SrGeO3/LaAl0.75Lu0.25O3 on LaLuO3(001) was studied in an ML model of a dielectric-dependent hybrid with spin–orbit coupling (remark: this method failed a lab check), where its band offset VBM(first layer) − VBM(second layer) equals 0.06 eV.

Within ML-HSE06, S1 Sb3 Te2 (space group #164) is found to have an estimated band gap of 0.00 eV.

β-Al1.25Ga0.75O3/β-In0.5Ga1.5O3 on β-Al0.5Ga1.5O3(010) was studied in an ML model of a dielectric-dependent hybrid with spin–orbit coupling (remark: this method failed a lab check), where its band offset VBM(first layer) − VBM(second layer) equals -0.15 eV.

Within ML-r2SCAN and PBEsol, C$_{2}$H$_{7}$NaO$_{4}$S$_{2}$ (space group #33) is found to have a high-frequency dielectric constant ε$_{∞}$ of 2.60.

Na3Tl3CaI8 (space group P1) was studied in ML-r2SCAN and r2SCAN+rVV10, where its high-frequency dielectric constant ε$_{∞}$ equals 4.05.

Within ML-r2SCAN+rVV10 with HSE06 band edges, a cubic ZrO$_{2}$(111)/cubic Ar(100) heterostructure is found to have a band offset VBM(film) − VBM(substrate) of 3.34 eV.

a tetragonal SnO(001)/orthorhombic KNbO$_{3}$(010) heterostructure was studied in ML-r2SCAN+rVV10 with HSE06 band edges, where its band offset VBM(film) − VBM(substrate) equals 3.07 eV.

B11 O15 P1 (space group #1) was studied in ML-HSE06, where its estimated band gap equals 5.54 eV.

Within ML-r2SCAN, Zr$_{0.58}$Al$_{0.42}$O$_{0.716}$N$_{0.716}$ glass (remark: a learned potential made the glass) is found to have a low-frequency dielectric constant of 21.2.

the Ni2 O7 Tb2(111) surface (space group #227) was studied in ML-r2SCAN+rVV10 (remark: 4f levels left out), where its ionization potential (IP) equals 5.76 eV.

Within ML-r2SCAN+rVV10, Ti(0001) on SiO2(001) (α-cristobalite structure) (remark: this method failed a lab check) is found to have a separation work of 3.30 J/m^2.

B1 Ga4 Rh10 Te1 (space group #129) was studied in ML-r2SCAN, where its estimated band gap equals 0.00 eV.